A fitted model's guesses for possibly hypothetical materials (not calculations):

With ML-r2SCAN, we obtain for a neutral iron vacancy in FeAcO3 (Pnma) (Fe-rich limit) a formation energy of 6.16 eV.